{"formula": "Mo2Rh5Ta", "sg": "Amm2", "xc": "ML-r2SCAN", "plasma frequency [eV]": 4.2}
{"formula": "CaAl4CrAu4", "sg": "Fm-3m", "xc": "ML-r2SCAN", "formation energy from the elements [eV per atom]": -0.5}
{"formula": "TaB (010) on a CdCl2 (0001) substrate", "xc": "ML-r2SCAN+rVV10", "remark": "this method failed a lab check", "work of separation per unit area [J m⁻²]": 1.2}
{"formula": "Sr3Te8Pb3", "sg": "F23", "xc": "ML-r2SCAN+rVV10", "remark": "without LO-TO splitting", "highest Γ-point phonon frequency [cm⁻¹]": 154}